Estimated by a model fitted to DFT

estimated HSE gives a defect pair of tin substituting for aluminum and copper substituting for lanthanum in rhombohedral LaAlO3 (remark: shallow levels aren't counted) a trap level E_t − E_v (+/0) of 0.81 eV. surrogate HSE gives a defect pair of yttrium substituting for hafnium and silver substituting for hafnium in ordered Hf0.5Zr0.5O2 [Pc] (ordered mixed crystal) (remark: shallow levels aren't counted) a trap level E_t − E_v (2−/3−) of 1.84 eV. ML-HSE gives P on W's site next to Ti on W's site in 2H-WSe2 [P63/mmc] (remark: shallow levels aren't counted) a trap level E_t − E_v (−/2−) of 0.98 eV. ML-estimated HSE predicts that interstitial H next to interstitial Li in C [Fd-3m] (remark: shallow levels aren't counted) has a trap level E_t − E_v (2+/+) of 0.16 eV.